These calculated values have been blurred a little, so none is exact.

For the orthorhombic Ba5Sb4(100)/tetragonal SnO2(110) heterointerface, the conduction offset (film less substrate) expected from approximate r2SCAN+rVV10 with HSE06 band edges is about 0.9 eV.
Checked the approximate DFT-HSE06 binding energy (positive if they attract) (Fermi level at mid-gap) for a carbon-on-oxygen substitution next to an interstitial copper atom (C_O–Cu_i) in α-quartz SiO2 (P3_221, no. 154) and got 1.85 eV.
For the electron barrier for the interface between NiB and diamond(100) (remark: this method failed its lab check), the approximate r2SCAN with HSE06 band edges value is about 4.50 eV.
Next is interstitial hafnium (Hf_i) diffusion in 4H-SiC (P6_3mc, no. 186, neutral) (remark: The lowest form's or the saddle's largest moves, in the smaller cell and then in HSE06, add up to over 0.8 Å, so HSE06's value is less sure), where approximate DFT-r2SCAN puts the upper bound on the migration barrier (in all three dimensions) at 2.40 eV.
Method: approximate DFT-r2SCAN; property: segregation energy (from the interior of Ge); structure: Mg replacing Ge or Si at the interface between Ge and the Si(111) substrate (1.95×10¹⁴ cm⁻²); value: 0.1 eV.
According to approximate PBE0, the metastable transition level above valence band (+3/+2) for a nitrogen-on-oxygen substitution (NO) in InGaZnO4 (P2/m, no. 10, ordered alloy) equals 1.23 eV.
The approximate PBE0 value of the transition level above valence band (+1/0) for a titanium-on-hafnium substitution next to an oxygen monovacancy (TiHf–VO) in monoclinic HfO2 is about 4.76 eV.
As for interstitial tantalum (Ta_i) diffusion in zinc-blende GaP (F-43m, no. 216, +2 charge state, unpaired electrons: 3) (remark: If the spin changes on the way, to 1 unpaired electrons, the barrier in r2SCAN could be as low as 1.89 eV; If the spin changes on the way, to 1 unpaired electrons, the barrier in HSE06 could be as low as 2.06 eV), the migration barrier (in all three dimensions) with approximate DFT-r2SCAN comes out at 2.11 eV.
Approximate DFT-r2SCAN | a film of crystalline VWN2 on amorphous Al2O3 (remark: a learned potential made the glass) | unrelaxed work of separation | 1.81 J/m²
Approximate DFT-HSE06 puts the segregation energy (from the interior of In0.5Ga0.5P) for Cd in place of Ga or In at the interface of In0.5Ga0.5P on GaAs(001) (1.56×10¹⁴ per cm²) at -0.19 eV.
As for NaTaO3/LaxY1−xGaO3 (x = 0.5) on a (001) SrTiO3 substrate, the hole barrier from the first layer into the second with approximate dielectric-dependent hybrid + SOC comes out at -0.14 eV.
The upper bound on the migration barrier (in all three dimensions) obtained with approximate DFT-r2SCAN for Sn migration by the interstitial mechanism in AlN (P63mc, wurtzite, charge 0) (remark: r2SCAN's barrier changed by +0.33 eV from the smaller supercell to the larger, so it may not be converged in the cell's size) is about 1.48 eV.
Estimated binding energy (positive if they attract) (between neutral defects) for S on N's site next to a vacancy of B in BN (F-43m) (remark: S_N–v_B(0) has rearranged away from the named sites) (approximate DFT-HSE06): about 8.2 eV.
